{"compound": "crystalline Zr3TaC4 on amorphous Al2O3", "method": "ML-r2SCAN", "remark": "a learned potential made the glass", "work of separation W_sep without relaxation [J/m^2]": 1.4}
{"compound": "V3Ba gate electrode on amorphous Al2O3", "method": "ML-r2SCAN", "remark": "a learned potential made the glass", "work of separation W_sep without relaxation [J/m^2]": 2.0}
{"compound": "IrLa gate electrode on amorphous ZrO2, with 2 O/nm² at the interface", "method": "ML-r2SCAN", "remark": "a learned potential made the glass", "work of separation W_sep without relaxation [J/m^2]": 3.5}
{"compound": "AgAl gate electrode on amorphous HfO2", "method": "ML-r2SCAN", "remark": "a learned potential made the glass", "work of separation W_sep without relaxation [J/m^2]": 1.7}